Approximate values from a learned model for known or invented materials.

ML-r²SCAN+rVV10 predicts that Co$_2$CaSn$_3$ (C2/m) has a Poisson's ratio of 0.290.

ML-r²SCAN gives InAsO4 (I41/a) a vibrational Helmholtz energy A$_{vib}$ at 100 K of 72.9 meV/atom.